Neural-network predictions for real and hypothetical materials (not calculations):

glassy Si0.86Ta0.1Al0.04O1.259N0.514 by ML-r²SCAN (remark: a learned potential made the glass) => energy of formation (E_form) -2.3 eV per atom
glassy 97SiO2·3MgO by ML-r²SCAN (remark: a learned potential made the glass) => energy of formation (E_form) -2.9 eV per atom
glassy Ge23As22Te49Se6 by ML-r2SCAN+D3 (remark: a learned potential made the glass) => energy of formation (E_form) 0.1 eV per atom
glassy 35.1Al2O3·51.4GeO2·13.5MgO by ML-r²SCAN (remark: a learned potential made the glass) => energy of formation (E_form) -2.7 eV per atom
glassy Si0.66Al0.28La0.06O1.286N0.363 by ML-r²SCAN (remark: a learned potential made the glass) => energy of formation (E_form) -2.5 eV per atom
glassy Si39Te38Se23 by ML-r2SCAN+D3 (remark: a learned potential made the glass) => energy of formation (E_form) -0.1 eV per atom
amorphous Y49Si33Mg18 oxide by ML-r²SCAN (remark: a learned potential made the glass) => energy of formation (E_form) -3.4 eV per atom
amorphous Ga39Y31La22Ti8 oxide by ML-r²SCAN (remark: a learned potential made the glass) => energy of formation (E_form) -3.1 eV per atom